Source of all values: a machine-learned model estimating the named method's output, not calculations or measurements. Some random noise has been added.

This section concerns one Br atom in place of a host Si atom immediately neighbouring a single B interstitial in silicon, whose pair dissociation energy (energy needed to split the neutral pair into isolated neutral defects) in ML-estimated HSE06 is 3.5 eV.
ML-estimated HSE06 predicts the complex binding energy (sum of the two neutral formation energies minus that of the neutral pair) for Sb on the O sublattice adjacent to S at an interstitial site in bixbyite In2O3 to be about 1.45 eV.
Estimated pair stabilization energy (energy saved by combining two neutral defects into a neutral complex) for a vacant Hf site in the first coordination shell of one O atom in an interstitial position in monoclinic HfO2 (ML-estimated HSE06): about 3.3 eV.
This section concerns the first-neighbour pair formed by the Co_Ge substitutional defect and the O vacancy in quartz-type GeO2 (remark: all defects neutral), whose binding energy in ML-estimated HSE06 is 3.1 eV.
Applied to an overlayer of Ag(001) on corundum-type In2O3(0001) with an amount of Mg equivalent to 0.80 ML at the buried interface (remark: not checked against measurements), ML-estimated r2SCAN gives the work of separation (relaxed separated slabs minus the joined interface, per unit area, with the impurity on its preferred side) as 1.51 J/m2.
For the film-substrate work of separation (including relaxation, with the impurity remaining on the surface where it is more stable) for Al(001) bonded to rutile-type TiO2(110) with Al at a dose of 1.3e15 cm^-2 in between (remark: this method failed a lab check: a work of adhesion's change between two substrates), the ML-estimated r2SCAN+rVV10 value is about 1.4 J/m².
ML-estimated HSE06 predicts the binding energy (neutral pair relative to its separate neutral parts, positive if bound) for the O monovacancy in α-Al2O3 after capturing interstitial Ag to be 4.9 eV.
In the case of the Pt(111)/SnO2(110) (rutile structure) stack with a sheet density of 3.1e14 F atoms per cm² between the layers (remark: not checked against measurements), the relaxed work of separation (impurity left on the energetically preferred surface) from ML-estimated r2SCAN is 1.20 J/m².
